ML estimates for possibly hypothetical materials.

film of V$_{3}$B$_{2}$ on α-Ga$_{2}$O$_{3}$(0001)
functional: ML-r²SCAN with HSE06 band edges
remark: this method failed a lab check
electron Schottky barrier: 0.09 eV

YRh on GaN(10-10)
functional: ML-r²SCAN with HSE06 band edges
remark: this method failed a lab check
electron Schottky barrier: 0.81 eV